Machine-learning estimates, not calculations

When Hf$_{\mathrm{i}}$ migration in ordered In$_{0.5}$Ga$_{0.5}$As in #115 (ordered zinc-blende, 2+ charge state) is calculated with ML-predicted r²SCAN, the migration barrier is 1.29 eV.
When Ti on Si's site next to Zn on Si's site in 4H-SiC in P63mc is calculated with surrogate HSE, the binding energy (positive if they attract) (between neutral defects) is 0.13 eV.
When a Co interstitial defect neighboring a Cl interstitial defect (Co$_{\mathrm{i}}$–Cl$_{\mathrm{i}}$) in corundum (Al$_2$O$_3$) is calculated with estimated HSE (remark: shallow levels aren't counted), the transition level above valence band (+3/+2) is 2.15 eV.
We ran ML-estimated HSE on Mn on Zr's site next to Si on Zr's site in HfZrO4 in Pc (an ordered alloy) and found that its binding energy (positive if they attract) (between neutral defects) is 0.36 eV.